These calculated values have been blurred a little, so none is exact.

The approximate HSE06 functional places the E_bind (> 0 is attractive) for neutral pair from neutral constituents for the F-Si pair (F_i–Si_C) in 4H-SiC at about 1.4 eV.
Property: 3D migration barrier; system: As hopping between interstitial positions in tetragonal SrTiO3 (charge state +3) (remark: At the highest saddle the closed shell isn't the lowest electronic state); approximate r2SCAN value: about 1.77 eV.
Density functional theory with approximate r2SCAN puts the E_seg at the most stable site for the Ge impurity in HCP Co at T = 550 K at about 0.04 eV.
The approximate r2SCAN prediction for the migration barrier in the (0 0 1) plane of vacancy-mediated W diffusion on the Ti sublattice in hcp Ti is 0.90 eV.
The approximate r2SCAN number for the unrelaxed work of separation of Ru3In on amorphous ZrO2 (remark: a learned potential made the glass) is about 0.98 J/m^2.
Approximate r2SCAN | a solid solution of cobalt in tantalum at a temperature of 750 K | E_seg at the most stable site | about -1.3 eV
Approximate HSE06 with spin–orbit coupling n-SBH change for a-Ti0.50Si0.50/Si (contact sample 9, dopant: As_Si, plane 4, site 4, NN: 4 Si): -0.30 eV.
Going by approximate HSE06, the E_bind (> 0 is attractive) for Fermi level at the host's own trapped hole's level for the Ti-Hf pair (Ti_In–Hf_In) in c-In2O3 should be -0.4 eV.
For the ε(-2/-1) − E_v for the vacancy-N pair (v_S–N_S) in molybdenite (MoS2) (P63/mmc) (remark: N_S–v_S(-2) has its parts in two layers; at or just beyond a band edge in HSE06), the approximate r2SCAN value is about 0.98 eV.
For an Ag2BaSnSe4 (010)/GaAs (111)B junction, the conduction band offset ΔE_c (positive if lower in GaAs) at the approximate r2SCAN+rVV10 with HSE06 band edges level of theory is about 0.26 eV.
For the Ge/Si(111) heterostructure with an interfacial Ge or Si atom replaced by Pb (1.95×10¹⁴ per cm²), the approximate HSE06 band offset shift (Ge − Si) is about -0.03 eV.
If you need the migration barrier in the (0 0 1) plane for Hf hopping between interstitial positions in hexagonal BN (charge state +2, unpaired electrons: 2), approximate HSE06 gives 0.48 eV.
Note on Sn in place of Ge or Si at the interface of Ge on Si(110) (1.59×10¹⁴ per cm²): solute energy difference (germanium interior minus silicon interior) with approximate HSE06 is 0.0 eV.
This section concerns an Y2O3 (110)/cubic CsPbBr3 (110) junction, whose valence band offset ΔE_v (positive if lower in CsPbBr3) in approximate r2SCAN+rVV10 with HSE06 band edges is about -2.59 eV.
